# Surrogate-model predictions (not first-principles results)

- amorphous Hf12Se88: ML-r2SCAN+rVV10 (remark: a learned potential made the glass) formation energy -0.27 eV/atom
- MgBaK2Sb2 [P-1]: ML-r2SCAN+rVV10 energy of formation -0.85 eV/atom
- ScCo2 on 6H-SiC(0001): ML-r2SCAN meta-GGA interface energy 1.47 J/m²
- TaNb2Mo [F-43m]: ML-r2SCAN meta-GGA bulk modulus 206 GPa